Estimates for ideal, clean interfaces

| crystal | method | remark | work of separation [J/m²] |
|---|---|---|---|
| Zr2Ni (211)/NbAu2 (10-10) | ML-r²SCAN+rVV10 | - | 4.43 |
| Cu3Au (111)/gallium nitride (10−10) interface | ML-r²SCAN+rVV10 | this method failed its lab check | 1.81 |
| P21/c MoO2(100) on Fm-3m K2Te(111) | ML-r²SCAN+rVV10 | this method failed a lab check: work of separation | 0.61 |
| C2/m TaAs2(10-1) on Pnma Ni3B(010) | ML-r²SCAN+rVV10 | - | 3.37 |
| Fm-3m Ni(111) on P-3m1 CaCd2As2(0001) | ML-r²SCAN+rVV10 | this method failed a lab check: work of separation | 1.77 |
| titanium monosilicide (210)/cubic boron nitride (100) | ML-r²SCAN+rVV10 | this method failed a lab check: work of separation | 2.6 |
| vanadium nitride (100)/zirconium tritelluride (001) | ML-r²SCAN+rVV10 | - | 0.76 |
| hexagonal carbon (0001)/thallium iodide (010) | ML-r²SCAN+rVV10 | this method failed a lab check: work of separation | 0.29 |
| NdCd (110)/strontium indate (001) | ML-r²SCAN+rVV10 | this method failed a lab check: work of separation | 2.05 |
| CuPd(110) on Si-ended Mo3Si(110) (A15 structure) | ML-r²SCAN+rVV10 | this method has passed no lab check, and failed one on pairs that react | 3.8 |
| cobalt aluminide (110)/chromium monoboride (021) | ML-r²SCAN+rVV10 | - | 4.94 |
| titanium trialuminide (112)/cobalt monogermanide (100) | ML-r²SCAN+rVV10 | - | 3.1 |